PtAlInTe4 (C2) | ML-r2SCAN+rVV10 | mean κ_lat at 300 K with no phonon–isotope scattering (r2SCAN phonon BTE): 3.9 W/m-K
amorphous Ge58Se21Te14Sb7 | ML-r2SCAN (remark: a learned potential made the glass) | total dielectric constant (electronic + ionic): 25.6
Tb2RuB6 (100) surface (Pbam, no. 55) | ML-r2SCAN+rVV10 | workfunction: 3.99 eV
Li2BaMg6Ti6O20 (R-3, no. 148) | ML-HSE06 | predicted bandgap energy: 4.94 eV